Surrogate-model predictions for known or invented materials.

ML-RPBE run on Ni₂PtZn (P4/mmm), (111) surface plane finished: adsorption energy of Cl by RPBE = -0.8 eV
an ML model of the study of adsorption in HSE06+D4 (starting from r2SCAN's structures) run on Chevrel-phase Mo₃S₄, (101̄1) surface plane finished: adsorption energy of CO by HSE06+D4 = -1.3 eV
ML-BEEF-vdW, on RPBE's structures run on Ir₇Mg₄Si₆ (Im3̄m), (111) surface plane finished: adsorption energy of CH3 by BEEF-vdW = 0.5 eV
an ML model of the study of adsorption in HSE06 (starting from r2SCAN's structures) run on Cr₉GeSi₁₄Zr₁₄ (R3̄m), (011̄8) surface plane finished: adsorption energy of H by HSE06 = -1.2 eV
ML-RPBE run on Ge₄MnNi₃ (P2₁/m), (012) surface plane finished: adsorption energy of H by RPBE = -0.1 eV
ML-RPBE run on As₂Sc₄Se₃ (Immm), (001) surface plane finished: adsorption energy of C by RPBE = 4.0 eV
an ML model of the study of adsorption in HSE06+D4 (starting from r2SCAN's structures) run on B₆La₃N₆Zn (P2/c), (110) surface plane finished: adsorption energy of H by HSE06+D4 = -0.8 eV
an ML model of the study of adsorption in HSE06+D4 (starting from r2SCAN's structures) run on C₂CoSc (Amm2), (111) surface plane finished: adsorption energy of H by HSE06+D4 = -1.4 eV
ML-RPBE run on Al₂Nb₂Si₁₃V₃ (Pmma), (001) surface plane finished: adsorption energy of H by RPBE = -0.2 eV
ML-RPBE run on O₂Si (P4₂/mnm), (001) surface plane finished: adsorption energy of N by RPBE = 2.4 eV
ML-r2SCAN run on Ir2NbSi (Cmcm), (011) surface finished: adsorption energy of O by r2SCAN = -1.4 eV
an ML model of the study of adsorption in HSE06+D4 (starting from r2SCAN's structures) run on Y4PaRh5 (Immm), (105) surface finished: adsorption energy of OH by HSE06+D4 = -2.1 eV
an ML model of the study of adsorption in HSE06+D4 (starting from r2SCAN+rVV10's structures) run on MoN₂Ti (Pmmn), (001) surface plane finished: adsorption energy of S by HSE06+D4 = -2.3 eV
ML-RPBE run on Pa2Se3 (Pnma), (100) surface finished: adsorption energy of H by RPBE = -0.5 eV
an ML model of the study of adsorption in HSE06+D4 (starting from r2SCAN's structures) run on Ce5Ge3C (Pm), (10-3) surface finished: adsorption energy of H by HSE06+D4 = -1.0 eV
ML-RPBE run on AsTc₂ (Pnma), (101) surface plane finished: adsorption energy of OH by RPBE = -0.4 eV
ML-RPBE run on N₁₂Nb₂Re₅W (Amm2), (013) surface plane finished: adsorption energy of C by RPBE = 2.2 eV
ML-r2SCAN run on Mg2BeTeSe2 (Cmc21), (110) surface finished: adsorption energy of O by r2SCAN = 0.6 eV
ML-RPBE run on Ca7Al4Ge6 (C2/m), (10-1) surface finished: adsorption energy of H by RPBE = -0.4 eV
ML-RPBE run on Bi3InS (Pnma), (101) surface finished: adsorption energy of H by RPBE = 0.4 eV
ML-RPBE run on Sr10Mg7InCoNi (Cm), (111) surface finished: adsorption energy of H by RPBE = -0.6 eV
ML-RPBE run on Bi₃Sr₄ (I4̄3d), (100) surface plane finished: adsorption energy of COOH by RPBE = -0.7 eV
an ML model of the study of adsorption in HSE06 (starting from r2SCAN's structures) run on Pt₃Te (Cmcm), (112) surface plane finished: adsorption energy of H2O by HSE06 = -0.3 eV
ML-r2SCAN run on BiC₃Pd₅ (C2), (601̄) surface plane finished: adsorption energy of H by r2SCAN = -0.4 eV